## C₃₅H₃₃SbO₄S in P1
ML-r2SCAN+rVV10 results
n-type DOS effective mass: 8 m_0

## PrSrLiTeO₆ in Cm
ML-r2SCAN results
n-type DOS effective mass: 0.7 m_0

## Ag₂SrB₂₈ in P1
ML-r2SCAN results
n-type DOS effective mass: 0.9 m_0

## MgCa₃O₄ in P4/mmm
ML-r2SCAN results
n-type DOS effective mass: 1.0 m_0

## C₁₆H₁₀F₄I₂N₆O₂ in P-1
ML-r2SCAN+rVV10 results
n-type DOS effective mass: 6 m_0

## CsAlW2O8 in C2/c
ML-r2SCAN results
n-type DOS effective mass: 7 m_0

## Al₃YCaO₇ in Cmm2
ML-r2SCAN results
n-type DOS effective mass: 0.5 m_0

## RbAcPdO3 in C2/m
ML-r2SCAN results
n-type DOS effective mass: 1.9 m_0